Estimates, from a fitted model

ML-estimated formation enthalpy [eV/at.]:
La0.828Dy0.092Se: -2.21
hexagonal CeCd3 (space group P63/mmc, hexagonal): -0.31
CaKPO4: -3.02
Cs3Tb2IBr10: -1.97
Ag3Na(MoO4)2: -1.45
Mo2S7: -0.57
K3Hg2: -0.19
La0.5Gd0.5CoO2.985: -2.58